Output of a DFT surrogate for possibly hypothetical materials

[ML-HSE06+SOC] Ga0.875Al0.125Sb–GaSb0.5As0.5 heterointerface, coherently strained to (001)-oriented GaAs (remark: this method failed a lab check): hole barrier from the first layer into the second = 0.46 eV
[ML-HSE06+SOC] Ga0.75In0.25As–In0.4375Al0.5625As0.875P0.125 heterointerface, coherently strained to (001)-oriented GaSb (remark: this method failed a lab check): hole barrier from the first layer into the second = 0.38 eV
[ML-HSE06+SOC] Al0.6875Ga0.3125P0.625Sb0.375/In0.8125Al0.1875P on InP(001) (remark: this method failed a lab check): hole barrier from the first layer into the second = 0.52 eV
[ML-HSE06+SOC] In0.1875Al0.125Ga0.6875As–Ga0.875Al0.125P heterointerface, coherently strained to (001)-oriented GaAs (remark: this method failed a lab check): hole barrier from the first layer into the second = 0.36 eV
[ML-HSE06+SOC] In0.75Al0.25As0.3125P0.125Sb0.5625–CdTe heterointerface, coherently strained to (110)-oriented MgSe0.1875Te0.8125 (remark: this method failed a lab check): hole barrier from the first layer into the second = 0.37 eV
[ML-HSE06+SOC] Al0.5625Ga0.4375As0.4375Sb0.5625/In0.9375Al0.0625As on GaSb(001) (remark: this method failed a lab check): hole barrier from the first layer into the second = 0.26 eV
[ML-HSE06+SOC] AlAs0.0625P0.9375/In0.4375Al0.1875Ga0.375As on InP(001) (remark: this method failed a lab check): hole barrier from the first layer into the second = -0.50 eV
[ML-HSE06+SOC] In0.1875Al0.3125Ga0.5As–AlP0.5As0.5 heterointerface, coherently strained to (001)-oriented GaAs (remark: this method failed a lab check): hole barrier from the first layer into the second = 0.65 eV
[ML-HSE06+SOC] Cd0.125Zn0.875Se–Cd0.5625Mg0.4375S0.9375Te0.0625 heterointerface, coherently strained to (001)-oriented Zn0.875Cd0.125Se (remark: this method failed a lab check): hole barrier from the first layer into the second = 0.50 eV
[ML-HSE06+SOC] Cd0.5Zn0.5Se–Al0.5625Ga0.4375As0.4375Sb0.5625 heterointerface, coherently strained to (001)-oriented InP (remark: this method failed a lab check): hole barrier from the first layer into the second = -1.15 eV
[ML-HSE06+SOC] In0.6875Al0.0625Ga0.25P–Mg0.9375Hg0.0625S heterointerface, coherently strained to (001)-oriented GaAs (remark: this method failed a lab check): hole barrier from the first layer into the second = 1.78 eV
[ML-HSE06+SOC] Ga0.5625Al0.4375As–AlAs heterointerface, coherently strained to (110)-oriented GaAs (remark: this method failed a lab check): hole barrier from the first layer into the second = 0.33 eV
[ML-HSE06+SOC] Ga0.5625In0.4375As–In0.125Al0.375Ga0.5As0.4375P0.5625 heterointerface, coherently strained to (001)-oriented GaAs (remark: this method failed a lab check): hole barrier from the first layer into the second = 0.57 eV
[ML-HSE06+SOC] In0.75Ga0.25As0.5P0.5–In0.6875Al0.125Ga0.1875As heterointerface, coherently strained to (110)-oriented GaAs0.4375Sb0.5625 (remark: this method failed a lab check): hole barrier from the first layer into the second = -0.16 eV
[ML-HSE06+SOC] Ge0.53125Si0.46875–Si heterointerface, coherently strained to (110)-oriented Ge (remark: this method failed a lab check): hole barrier from the first layer into the second = 0.28 eV
[ML-HSE06+SOC] InAs–Ga0.3125Al0.6875Sb heterointerface, coherently strained to (110)-oriented AlSb (remark: this method failed a lab check): hole barrier from the first layer into the second = -0.28 eV
[ML-HSE06+SOC] In0.0625Ga0.9375As0.75P0.25–In0.4375Al0.5625As0.5P0.5 heterointerface, coherently strained to (001)-oriented In0.5625Ga0.4375As (remark: this method failed a lab check): hole barrier from the first layer into the second = 0.52 eV
[ML-HSE06+SOC] Zn0.5625Cd0.4375S0.25Te0.75–Hg0.1875Mg0.8125S0.4375Te0.5625 heterointerface, coherently strained to (001)-oriented ZnTe (remark: this method failed a lab check): hole barrier from the first layer into the second = 0.53 eV
[ML-HSE06+SOC] CdTe0.75S0.25–Zn0.5625Hg0.4375Te heterointerface, coherently strained to (001)-oriented CdTe (remark: this method failed a lab check): hole barrier from the first layer into the second = -0.38 eV
[ML-HSE06+SOC] In0.1875Ga0.8125As0.8125Sb0.1875/Si0.03125Ge0.96875 on Al0.9375Ga0.0625As(110) (remark: this method failed a lab check): hole barrier from the first layer into the second = -0.19 eV
[ML-HSE06+SOC] In0.8125Al0.1875As0.5625P0.4375–Al0.6875In0.3125As heterointerface, coherently strained to (001)-oriented InP (remark: this method failed a lab check): hole barrier from the first layer into the second = 0.04 eV
[ML-HSE06+SOC] Mg0.75Hg0.25Se–ZnTe0.9375S0.0625 heterointerface, coherently strained to (001)-oriented InP (remark: this method failed a lab check): hole barrier from the first layer into the second = -1.25 eV
[ML-HSE06+SOC] In0.125Ga0.875As0.0625P0.9375–AlP0.875As0.125 heterointerface, coherently strained to (001)-oriented AlP0.8125Sb0.1875 (remark: this method failed a lab check): hole barrier from the first layer into the second = 0.54 eV
[ML-HSE06+SOC] CdTe–Mg0.125Cd0.875Te heterointerface, coherently strained to (110)-oriented ZnTe (remark: this method failed a lab check): hole barrier from the first layer into the second = 0.09 eV
[ML-HSE06+SOC] Sn0.125Si0.875–Zn0.375Mg0.625S0.4375Se0.5625 heterointerface, coherently strained to (001)-oriented Ge (remark: this method failed a lab check): hole barrier from the first layer into the second = 1.80 eV
[ML-HSE06+SOC] GaSb–ZnTe0.875S0.125 heterointerface, coherently strained to (001)-oriented InAs0.75P0.25 (remark: this method failed a lab check): hole barrier from the first layer into the second = 0.85 eV
[ML-HSE06+SOC] GaSb0.8125P0.1875–Ge0.875Si0.125 heterointerface, coherently strained to (110)-oriented Ge (remark: this method failed a lab check): hole barrier from the first layer into the second = 0.40 eV
[ML-HSE06+SOC] Hg0.0625Cd0.5Mg0.4375S0.125Se0.75Te0.125–In0.6875Ga0.3125As0.1875P0.8125 heterointerface, coherently strained to (110)-oriented InP (remark: this method failed a lab check): hole barrier from the first layer into the second = -0.56 eV
[ML-HSE06+SOC] In0.0625Al0.4375Ga0.5N/Al0.5625Ga0.4375N on In0.125Ga0.875N(0001) (remark: this method failed a lab check): hole barrier from the first layer into the second = 0.05 eV
[ML-HSE06+SOC] In0.25Al0.25Ga0.5As–Ga0.5In0.5P heterointerface, coherently strained to (001)-oriented GaAs (remark: this method failed a lab check): hole barrier from the first layer into the second = 0.44 eV
[ML-HSE06+SOC] In0.125Ga0.875As0.9375Sb0.0625–Ga0.75In0.25As heterointerface, coherently strained to (001)-oriented In0.205Ga0.795As (remark: this method failed a lab check): hole barrier from the first layer into the second = 0.07 eV
[ML-HSE06+SOC] In0.125Al0.1875Ga0.6875N–In0.25Al0.625Ga0.125N heterointerface, coherently strained to (0001)-oriented GaN (remark: this method failed a lab check): hole barrier from the first layer into the second = 0.14 eV